Estimated by a model fitted to DFT

* film of Ca4Al6O13 (100) on BaO (100): ML-estimated r2SCAN+rVV10 work of separation 1.26 J/m²
* film of Pd3S (001) on NbPd3 (101): ML-estimated r2SCAN+rVV10 work of separation 4.61 J/m²
* film of Hf3Si2 (110) on MoGe2 (101): ML-estimated r2SCAN+rVV10 work of separation 3.99 J/m²
* I4/mmm KAgO(101) on Pnma SrZnO2(100): ML-estimated r2SCAN+rVV10 work of separation 0.76 J/m²
* film of Pd (100) on GaS (0001): ML-estimated r2SCAN+rVV10 (remark: this method failed a lab check: work of separation) work of separation 1.17 J/m²
* film of hexagonal Co (0001) on hexagonal YSi2 (10-11): ML-estimated r2SCAN+rVV10 work of separation 3.28 J/m²
* film of HoMg (100) on NbAs (001): ML-estimated r2SCAN+rVV10 work of separation 3.44 J/m²
* film of KF (100) on KLaS2 (0001): ML-estimated r2SCAN+rVV10 work of separation 0.27 J/m²
* film of HfN (100) on Fe3Al (100): ML-estimated r2SCAN+rVV10 work of separation 3.42 J/m²
* C2/m TiO(201) on Pm-3m TiTc(110): ML-estimated r2SCAN+rVV10 work of separation 3.25 J/m²
* film of VS4 (010) on Ag2SO4 (111): ML-estimated r2SCAN+rVV10 work of separation 0.56 J/m²
* CoSi (001)/RuAl (110) interface: ML-estimated r2SCAN+rVV10 (remark: this method has passed no lab check, and failed one on pairs that react) work of separation 4.22 J/m²
* film of TaNi2 (110) on NdTe (100): ML-estimated r2SCAN+rVV10 work of separation 2.1 J/m²
* P4/mcc NbTe4(100) on Cmcm FeAl6(111): ML-estimated r2SCAN+rVV10 work of separation 0.96 J/m²
* film of Fe (110) on Rb2O (100): ML-estimated r2SCAN+rVV10 (remark: this method failed a lab check: work of separation) work of separation 0.58 J/m²
* film of Cu (100) on LiNbO2 (0001): ML-estimated r2SCAN+rVV10 (remark: this method failed a lab check: work of separation) work of separation 1 J/m²
* P63/mmc Os(10-10) on P4/mmm MnPd(001): ML-estimated r2SCAN+rVV10 work of separation 4.9 J/m²
* film of Na2O (111) on RbHoO2 (10-14): ML-estimated r2SCAN+rVV10 work of separation 0.57 J/m²
* film of TiSe2 (0001) on SiC (111)A (F-43m): ML-estimated r2SCAN+rVV10 (remark: this method failed a lab check: work of separation) work of separation 1.34 J/m²
* film of CoPt (100) on LaGa2 (0001): ML-estimated r2SCAN+rVV10 work of separation 3.88 J/m²
* P63/mmc PtSb(10-11) on P-4m2 HgCdTe2(001) [zincblende (100)]: ML-estimated r2SCAN+rVV10 (remark: this method failed a lab check: work of separation) work of separation 0.87 J/m²
* P63/m Nb3S4(11-20) on Pm-3m CoGa(110): ML-estimated r2SCAN+rVV10 work of separation 1.2 J/m²
* film of Ir3Ge7 (100) on Ba2PdF6 (100): ML-estimated r2SCAN+rVV10 (remark: this method failed a lab check: work of separation) work of separation 0.92 J/m²
* film of ZnGeAs2 (110) on CaZrO3 (001): ML-estimated r2SCAN+rVV10 work of separation 1.08 J/m²
* film of MgSiAs2 (001) on K2Te (110): ML-estimated r2SCAN+rVV10 work of separation 0.58 J/m²
* P63/mmc K3As(0001) on P-3m1 ZrSe2(0001): ML-estimated r2SCAN+rVV10 work of separation 0.61 J/m²
* film of YSe (100) on Hf3Ge2 (100): ML-estimated r2SCAN+rVV10 work of separation 1.51 J/m²
* film of Au (111) on Ti5Si3 (0001): ML-estimated r2SCAN+rVV10 work of separation 3.34 J/m²
* R-3c RhF3(10-14) on Fd-3m C(110): ML-estimated r2SCAN+rVV10 work of separation 2.81 J/m²
* film of NiAl (110) on KZnF3 (110): ML-estimated r2SCAN+rVV10 (remark: this method failed a lab check: work of separation) work of separation 0.81 J/m²
* film of Ir (110) on LaRh (010): ML-estimated r2SCAN+rVV10 work of separation 4.06 J/m²
* film of KMgH3 (100) on GaAs (100): ML-estimated r2SCAN+rVV10 work of separation 0.97 J/m²